Output of a DFT surrogate (not first-principles results).

compound & symmetry & method & interband ε2 (5 eV) \\
\hline
La7Y2Lu3Ga3Ru8 & R3m & ML-r²SCAN & 7.4 \\